Estimates from a network trained on simulations for real and hypothetical materials (not simulated directly):

Calculations on Fm-3m VN(100) on P3121 Te(10-10) with ML-r2SCAN+rVV10 with HSE06 band edges (remark: this method failed a lab check) yield a hole barrier height of 0.21 eV.
Calculations on Ba4YSc5 (P4/mmm, no. 123) with ML-r2SCAN yield a K/G of 1.62.
With ML-r2SCAN shifted to the HSE06 gap, we obtain for NbVO5 (P4/n) a RI at 589 nm of 2.35.
Calculations on BaVRh (P4/nmm, no. 129) with ML-r2SCAN yield an interband part of Im ε(ω) at a photon energy of 1.25 eV of 22.6.
With ML-r2SCAN, we obtain for VCu5Te (P4/mmm, no. 123) a lateral contraction ratio ν of 0.331.
Calculations on Cs2CdCS4 (C2/c, no. 15) with ML-HSE06 yield a predicted direct band gap of 3.76 eV.
With ML-r2SCAN, we obtain for La2MgRa9 (P4/mmm, no. 123) a C33 of 23 GPa.
Calculations on BaZr2Y3 (P212121, no. 19) with ML-r2SCAN yield a reflectance at 550 nm of 56.2 %.
With ML-HSE06, we obtain for LiS2 (P21/c) a predicted direct band gap of 2.68 eV.
Calculations on Ba3Y21In7GaBi32 (Pm-3m, no. 221) with ML-r2SCAN yield a mass per unit volume of 8.04 g/cm^3.
With ML-r2SCAN+U shifted to the HSE06 gap, we obtain for Sr2La2CoMnO8 (P1, no. 1) a 589 nm birefringence of 0.214.
Calculations on LiCuFeCrO4 (R3m, no. 160) with ML-r2SCAN+U yield a magnetisation μ0M of 0.001 T.